According to ML-r2SCAN, without spin-orbit coupling, over all directions, ZnAlAsSe (P-1) has an electron effective mass m* of 0.18 m0.
At the ML-HSE06 with spin-orbit coupling where it matters, over all directions level, Ni3SrSn2O6 (P-3m1) shows an electron effective mass m* of 0.9 m0.
According to ML-r2SCAN, Zn2ScV3O11 (P-1) has an electron effective mass m* of 6 m0.
According to ML-r2SCAN+rVV10, C7H10I2N2OTe (P-1) has an electron effective mass m* of 2.6 m0.